Source of all values: a machine-learned model estimating the named method's output, not calculations or measurements. Some random noise has been added.

The estimated HSE06 pair binding strength (energy by which the neutral pair lies below its separate neutral constituents) for a pair of adjacent defects in fluorite CaF2 comprising the Ag_i defect and substitutional As on the F site is 4.83 eV.
The estimated HSE06 number for the pair binding energy of Zr on the Hf sublattice as a nearest neighbour of the Ta_Hf substitutional defect in HfO2 (P21/c) (remark: all defects neutral) is about 0.64 eV.
Density functional theory with estimated HSE06 puts the complex binding energy (sum of the two neutral formation energies minus that of the neutral pair) for a pair of adjacent defects in Cu2O comprising substitutional C on the Cu site and one Re atom in place of a host Cu atom at 1.71 eV.
For WS2 (P63/mmc) with P occupying one S site sitting right next to a single Zr interstitial, the estimated HSE06 association energy (energy released on pairing, with all species neutral) is 2.08 eV.
For reference, the estimated HSE06 pairing energy (isolated neutral defects minus neutral pair, positive if bound) for the W_i defect immediately neighbouring one C atom in an interstitial position in zinc-blende GaP is 3.1 eV.
Evaluating the binding energy (separated minus paired, all defects neutral) for a single Li interstitial and interstitial Pt in adjacent positions in the Y2O3 lattice with estimated HSE06 gives about 1.2 eV.
The estimated HSE06 value of the pair binding strength (energy by which the neutral pair lies below its separate neutral constituents) for a single Br atom replacing O immediately neighbouring the Ti monovacancy in rutile TiO2 is 5.6 eV.
What does estimated HSE06 give for the pair binding energy of the Fe_i defect next to Al at an interstitial site in TiO2 (I41/amd) (remark: all defects neutral)? about -0.55 eV.
Within the estimated HSE06 approximation, the pair binding energy (neutral charge states, negative if unbound) for the first-neighbour pair formed by Ag at an interstitial site and the Sr_Al substitutional defect in AlN takes the value about 4.8 eV.
What does estimated HSE06 give for the pair dissociation energy (energy needed to split the neutral pair into isolated neutral defects) of an empty Mo lattice site with Ba occupying one Mo site as its nearest neighbour in bulk 2H-MoS2? 1.2 eV.
The pair binding energy obtained with estimated HSE06 for the nearest-neighbour configuration of the Au_Mg substitutional defect and Nb on the Mg sublattice in MgO (Fm-3m) (remark: all defects neutral) is 5.40 eV.
[estimated HSE06] The binding energy for an empty In lattice site in the first coordination shell of substitutional Na on the In site in bixbyite In2O3 (remark: all defects neutral) is 0.1 eV.
We report the estimated HSE06 binding energy (separated minus paired, all defects neutral) for the defect formed when an empty As lattice site captures an extra N atom between lattice sites in GaAs (F-43m) as about 4.63 eV.
